ML-hybrid DFT (HSE06) predicts that the (114) surface of Cs3ZnCl5 (I4/mcm) (from the bulk band edges) has an ionization potential of 6.79 eV. ML-hybrid DFT (HSE06) predicts that the (-232) facet of C15H14O5S (P-1) (from the bulk band edges) has an ionization potential of 6.14 eV. ML-hybrid DFT (HSE06) predicts that the (110) surface of KSbO2 (C2/c) (from the bulk band edges) has an ionization potential of 3.97 eV. ML-r2SCAN+U gives the (100) facet of In2 Mo1 O8 U1 (Cmmm) (from the bulk band edges) an ionization potential of 6.22 eV. ML-r2SCAN+rVV10 predicts that the (001) facet of C28H22CuN4O6 (P-1) (from the bulk band edges) has an ionization potential of 5.18 eV. ML-hybrid DFT (HSE06) gives the (100) facet of Br10 O4 Pb9 (P4/n) (from the bulk band edges) an ionization potential of 6.88 eV. ML-hybrid DFT (HSE06) gives the (100) facet of La2 O1 Te2 (Pnma) (from the bulk band edges) an ionization potential of 4.79 eV. ML-DFT (r2SCAN) predicts that the (112) surface of BiMg2O2(AsO4) (P4/nmm) (from the bulk band edges) has an ionization potential of 7.05 eV.